Within ML-HSE06 with spin–orbit coupling, the Zn0.625Cd0.375S0.5Se0.5/GaAs heterojunction grown on GaAs(001) (remark: this method failed a lab check) is found to have a valence-band offset (Zn0.625Cd0.375S0.5Se0.5 minus GaAs) of -1.10 eV.
Within ML-HSE06 with spin–orbit coupling, the Si0.53125Ge0.34375Sn0.125/Si0.59375Ge0.40625 heterojunction grown on Ge0.875Sn0.125(001) (remark: this method failed a lab check) is found to have a valence-band offset (Si0.53125Ge0.34375Sn0.125 minus Si0.59375Ge0.40625) of 0.02 eV.
the Al0.0625Ga0.9375As/In0.125Al0.8125Ga0.0625As0.8125P0.1875 heterojunction grown on GaAs(001) was studied in ML-HSE06 with spin–orbit coupling (remark: this method failed a lab check), where its valence-band offset (Al0.0625Ga0.9375As minus In0.125Al0.8125Ga0.0625As0.8125P0.1875) equals 0.48 eV.
the Hg0.1875Zn0.75Cd0.0625Te/AlAs heterojunction grown on GaSb(001) was studied in ML-HSE06 with spin–orbit coupling (remark: this method failed a lab check), where its valence-band offset (Hg0.1875Zn0.75Cd0.0625Te minus AlAs) equals 0.26 eV.
the Al0.5Ga0.5Sb/Cd0.3125Mg0.6875Te heterojunction grown on Zn0.5Cd0.5Te(001) was studied in ML-HSE06 with spin–orbit coupling (remark: this method failed a lab check), where its valence-band offset (Al0.5Ga0.5Sb minus Cd0.3125Mg0.6875Te) equals 1.08 eV.
the In0.5625Al0.25Ga0.1875As/MgSe heterojunction grown on ZnS0.4375Te0.5625(001) was studied in ML-HSE06 with spin–orbit coupling (remark: this method failed a lab check), where its valence-band offset (In0.5625Al0.25Ga0.1875As minus MgSe) equals 1.78 eV.
Within ML-HSE06 with spin–orbit coupling, the GaAs/In0.875Al0.125As heterojunction grown on ZnTe(001) (remark: this method failed a lab check) is found to have a valence-band offset (GaAs minus In0.875Al0.125As) of 0.33 eV.
Within ML-HSE06 with spin–orbit coupling, the InAs/In0.0625Al0.9375As heterojunction grown on GaSb(110) (remark: this method failed a lab check) is found to have a valence-band offset (InAs minus In0.0625Al0.9375As) of 0.19 eV.
Within ML-HSE06 with spin–orbit coupling, the In0.8125Al0.1875As0.625Sb0.375/Al0.0625Ga0.9375Sb heterojunction grown on InAs(001) (remark: this method failed a lab check) is found to have a valence-band offset (In0.8125Al0.1875As0.625Sb0.375 minus Al0.0625Ga0.9375Sb) of -0.29 eV.
Within ML-HSE06 with spin–orbit coupling, the Al0.125Ga0.875As/In0.125Al0.875P heterojunction grown on Si0.9375Ge0.0625(110) (remark: this method failed a lab check) is found to have a valence-band offset (Al0.125Ga0.875As minus In0.125Al0.875P) of 1.07 eV.
In0.25Ga0.75Sb/In0.125Al0.5625Ga0.3125Sb on InP0.75Sb0.25(110) was studied in ML-HSE06 with spin–orbit coupling (remark: this method failed a lab check), where its valence-band offset (In0.25Ga0.75Sb minus In0.125Al0.5625Ga0.3125Sb) equals 0.28 eV.
Within ML-HSE06 with spin–orbit coupling, In0.3125Ga0.6875Sb/Hg0.25Zn0.75Te on CdS0.125Se0.875(001) (remark: this method failed a lab check) is found to have a valence-band offset (In0.3125Ga0.6875Sb minus Hg0.25Zn0.75Te) of 0.61 eV.
In0.1875Al0.0625Ga0.75As/In0.5Al0.3125Ga0.1875As on GaAs(001) was studied in ML-HSE06 with spin–orbit coupling (remark: this method failed a lab check), where its valence-band offset (In0.1875Al0.0625Ga0.75As minus In0.5Al0.3125Ga0.1875As) equals 0.05 eV.
the AlSb/In0.6875Al0.3125As0.125P0.875 heterojunction grown on GaSb(001) was studied in ML-HSE06 with spin–orbit coupling (remark: this method failed a lab check), where its valence-band offset (AlSb minus In0.6875Al0.3125As0.125P0.875) equals 0.45 eV.
Within ML-HSE06 with spin–orbit coupling, the GaAs0.0625Sb0.9375/Hg0.375Zn0.625Se heterojunction grown on Ge(110) (remark: this method failed a lab check) is found to have a valence-band offset (GaAs0.0625Sb0.9375 minus Hg0.375Zn0.625Se) of 1.43 eV.
Within ML-HSE06 with spin–orbit coupling, In0.5Ga0.5As/GaAs on InP(001) (remark: this method failed a lab check) is found to have a valence-band offset (In0.5Ga0.5As minus GaAs) of -0.16 eV.
Within ML-HSE06 with spin–orbit coupling, Mg0.375Zn0.625O/Mg0.3125Cd0.125Zn0.5625O on GaN(10−10) (remark: this method failed a lab check) is found to have a valence-band offset (Mg0.375Zn0.625O minus Mg0.3125Cd0.125Zn0.5625O) of -0.07 eV.
the InAs/In0.6875Al0.3125As0.9375Sb0.0625 heterojunction grown on InP(001) was studied in ML-HSE06 with spin–orbit coupling (remark: this method failed a lab check), where its valence-band offset (InAs minus In0.6875Al0.3125As0.9375Sb0.0625) equals 0.14 eV.
Within ML-HSE06 with spin–orbit coupling, MgS0.125Se0.0625Te0.8125/CdS on GaSb(001) (remark: this method failed a lab check) is found to have a valence-band offset (MgS0.125Se0.0625Te0.8125 minus CdS) of 0.66 eV.
Within ML-HSE06 with spin–orbit coupling, the In0.3125Al0.125Ga0.5625N/In0.125Al0.625Ga0.25N heterojunction grown on In0.1Ga0.9N(0001) (remark: this method failed a lab check) is found to have a valence-band offset (In0.3125Al0.125Ga0.5625N minus In0.125Al0.625Ga0.25N) of 0.46 eV.
Within ML-HSE06 with spin–orbit coupling, the In0.625Al0.375As0.6875P0.3125/AlSb heterojunction grown on GaSb(001) (remark: this method failed a lab check) is found to have a valence-band offset (In0.625Al0.375As0.6875P0.3125 minus AlSb) of -0.34 eV.
Within ML-HSE06 with spin–orbit coupling, the Al0.625Ga0.375N/In0.1875Al0.375Ga0.4375N heterojunction grown on GaN(0001) (remark: this method failed a lab check) is found to have a valence-band offset (Al0.625Ga0.375N minus In0.1875Al0.375Ga0.4375N) of -0.33 eV.
Within ML-HSE06 with spin–orbit coupling, ZnTe/Zn0.5625Mg0.4375Te on ZnTe(001) (remark: this method failed a lab check) is found to have a valence-band offset (ZnTe minus Zn0.5625Mg0.4375Te) of 0.27 eV.
Within ML-HSE06 with spin–orbit coupling, the Zn0.25Mg0.75S0.5625Se0.4375/MgS heterojunction grown on GaAs(110) (remark: this method failed a lab check) is found to have a valence-band offset (Zn0.25Mg0.75S0.5625Se0.4375 minus MgS) of 0.73 eV.